| crystal | theory | ΔG_seg (bulk → GB) [eV] |
|---|---|---|
| Au solute in Ir at 400 K | ML-r2SCAN meta-GGA | -0.74 |
| S solute in Rh at 550 K | ML-r2SCAN meta-GGA | -1.58 |
| Zr solute in Pt at 600 K | ML-r2SCAN meta-GGA | -0.18 |
| Ti solute in Cu at 800 K | ML-r2SCAN meta-GGA | -0.42 |
| Ge solute in Cu at 550 K | ML-r2SCAN meta-GGA | -0.39 |
| Tl in Pd at 600 K | ML-r2SCAN meta-GGA | -0.27 |
| Sc in Cu at 500 K | ML-r2SCAN meta-GGA | -0.84 |
| Ga solute in Au at 400 K | ML-r2SCAN meta-GGA | -0.29 |
| O solute in Al at 450 K | ML-r2SCAN meta-GGA | -0.35 |
| N solute in Mo at 600 K | ML-r2SCAN meta-GGA | -2.15 |
| Y solute in Cu at 850 K | ML-r2SCAN meta-GGA | -1.40 |
| In solute in Al at 450 K | ML-r2SCAN meta-GGA | -0.52 |
| O solute in Ag at 550 K | ML-r2SCAN meta-GGA | -0.37 |
| W solute in Pt at 650 K | ML-r2SCAN meta-GGA | -0.03 |
| In solute in Ag at 600 K | ML-r2SCAN meta-GGA | -0.12 |
| Ti solute in Au at 650 K | ML-r2SCAN meta-GGA | -0.13 |
| Bi solute in Ag at 550 K | ML-r2SCAN meta-GGA | -0.33 |
| Li solute in Ag at 600 K | ML-r2SCAN meta-GGA | -0.09 |
| Sc solute in Cu at 550 K | ML-r2SCAN meta-GGA | -0.83 |
| Cr solute in Cu at 900 K | ML-r2SCAN meta-GGA | -0.30 |
| H in Cu at 500 K | ML-r2SCAN meta-GGA | -0.22 |
| I in Pt at 700 K | ML-r2SCAN meta-GGA | -1.00 |
| Li solute in Al at 900 K | ML-r2SCAN meta-GGA | -0.20 |
| F solute in Ni at 450 K | ML-r2SCAN meta-GGA | -1.48 |
| As solute in Cu at 450 K | ML-r2SCAN meta-GGA | -0.63 |
| Mn solute in Al at 800 K | ML-r2SCAN meta-GGA | -0.09 |
| Ru-doped hcp-Co at 700 K | ML-r2SCAN meta-GGA | -0.20 |
| In in Ni at 700 K | ML-r2SCAN meta-GGA | -0.73 |
| Y solute in Rh at 700 K | ML-r2SCAN meta-GGA | -1.18 |
| Sr in Mo at 550 K | ML-r2SCAN meta-GGA | -2.24 |
| N solute in Ir at 600 K | ML-r2SCAN meta-GGA | -1.17 |
| P solute in Ni at 750 K | ML-r2SCAN meta-GGA | -1.02 |